ML-r2SCAN gives the Ga1 Ge1 V1 (010) surface (Fdd2, No. 43) a vacuum work function of 4.21 eV.